Formula & Symmetry & Case & Method & Remark & Result \\
\hline
NaN3(01-12) grown on CdCN2(01-12) & - & - & ML-r2SCAN+rVV10 with HSE06 band edges & - & valence band offset Ev(NaN3) − Ev(CdCN2) -0.91 eV \\
Al8As7P & F-43m, No. 216 & point defect Fe_Al & ML-r2SCAN+rVV10 with HSE06 band edges & further charges may be stable & ε(0/-1) − Ev 1.16 eV \\